silver barium rhenium oxide AgBa2ReO6 (space group Fm-3m), calculated at 300 K | ML-r2SCAN | median group velocity of heat-carrying phonons: 1.86 km/s
GeO2(110) (P42/mnm)/LaCuO2(01-12) (R-3m) stack | ML-r2SCAN+rVV10 | minimum distance across the interface d_min: 1.93 Å
C4H10BaN2O5 (space group P-1) | ML-r2SCAN+rVV10 | longitudinal sound velocity v_L: 4.16 km/s
C9H6EuP3O7 (space group P-1) | ML-r2SCAN+rVV10 | transverse elastic wave velocity v_t: 2.30 km/s
Co-Rh-Pt compound CoRh6Pt (space group P4/mmm) | ML-r2SCAN | volume-normalized absorption cross section of a small nanosphere in water (700–1350 nm): 1.70 μm²/μm³
BaAuBi2 (space group Cmcm) | ML-r2SCAN+rVV10 | atomization energy per atom with SOC: 3.22 eV/atom
CaAg2SiSeO3 (space group P1) | ML-r2SCAN | α_e: 1.94
TeSn2F6 (space group P21/c) | ML-r2SCAN shifted to the HSE06 gap | direct optical absorption coefficient α at λ = 589 nm: 0.0 per μm
Ca2HgPb (space group Fm-3m) | ML-r2SCAN+rVV10 | cohesive energy (E_coh): 2.76 eV/atom
Ta-Nb-Mo compound Ta2NbMo3 (space group P4/mmm) | ML-r2SCAN | crystal density: 12.4 g/cm^3
Y-Nb-Sn compound YNb6Sn6 (space group P6/mmm) | ML-r2SCAN | K: 125 GPa
Ti8Sn2C3Se3 (space group P-3m1) | ML-r2SCAN | first (lowest) plasmon energy: 18.7 eV